Properties predicted by machine learning for materials that may not exist (not first-principles results)

compound, space group, case, method, remark, result
MgGaSb, F-43m, (110) surface, ML-r²SCAN, -, surface energy 0.4 J/m²
V2Te3 bilayer, -, -, ML-r2SCAN+rVV10, this method failed a lab check, work of separation 0.34 J/m²
Ba3Zr/a-SiO2 stack, -, -, ML-r²SCAN, a learned potential made the glass; this method failed a lab check, effective work function 2.8 eV
amorphous Ge3Se46Te51, -, -, ML-r2SCAN+rVV10, a learned potential made the glass, formation energy 0.1 eV/atom
ScInAs3N7, P-42_1m, -, ML-r²SCAN, -, electronic permittivity by r2SCAN 5.9
β-Al1.25Ga0.75O3/β-Al1.5Ga0.5O3 on β-AlIn0.5Ga0.5O3(010), -, -, an ML model of a dielectric-dependent hybrid + SOC, this method failed a lab check, hole barrier from the first layer into the second 0.1 eV
Nb3InSn, P2_1/m, -, ML-r²SCAN, -, mean linear thermal expansion at 300 K 9 ppm/K
P63/mmc TaS2(0001) on P-421m AgYTe2(101), -, -, ML-r2SCAN+rVV10 with HSE06 band edges, this method failed a lab check, electron barrier 1.1 eV